Properties predicted by machine learning for materials that may not exist (not calculations)

According to ML-r²SCAN, SrGa2O4 in R3m has a high-frequency dielectric constant of 3.1. According to ML-r2SCAN+U, Ba2Sr4La3W3O18 in P1 (at 300 K) has a lattice thermal conductivity κ_pure of isotopically pure material of 1.6 W/m·K.